# ML estimates for materials that may not exist (not calculations)

BaMgSnTeSe₂ (space group P4₂/m, #84)
functional: ML-HSE06
predicted bandgap energy: 2.10 eV